Properties predicted by machine learning for known or invented materials (not first-principles results)

compound; space group; functional; result
In₂CaTe; P4/mmm, tetragonal; ML-r²SCAN; LSPR quality factor −ε′/ε″ (λ = 633 nm) 0.7
double perovskite TaHoEu₂O₆; -; ML-HSE06; below-bandgap Fresnel reflectance 0.13